A fitted model's guesses for real and hypothetical materials.

CaW$_{2}$Al$_{20}$ (#227) by ML-r²SCAN -> CIE L* 84.6